Properties predicted by machine learning (not first-principles results).

| Formula | Space group | Case | Functional | E_vac − E_VBM [eV] |
|---|---|---|---|---|
| BaF10Ti2 | #15 | (010)-oriented surface, from the bulk band edges | ML-r2SCAN meta-GGA | 9.7 |
| AsInLiS8Sb3 | #2 | (100)-oriented surface, from the bulk band edges | ML-HSE06 hybrid DFT | 6.3 |
| Al2Se3 | C2/c | (001) surface, from the bulk band edges | ML-HSE06 hybrid DFT | 6.3 |
| BrH3Hg2O3 | #11 | (10-1)-oriented surface, from the bulk band edges | ML-r²SCAN+rVV10 | 6.6 |
| Cd2VSbO6 | P21/c | (10-1) surface, from the bulk band edges | ML-HSE06 hybrid DFT | 6.0 |
| BaMgSi | #62 | (001)-oriented surface, from the bulk band edges | ML-HSE06 hybrid DFT | 1.8 |
| Ba3F3P | #11 | (100)-oriented surface, from the bulk band edges | ML-r2SCAN meta-GGA | 2.5 |
| H2KN | #70 | (111)-oriented surface, from the bulk band edges | ML-r2SCAN meta-GGA | 3.4 |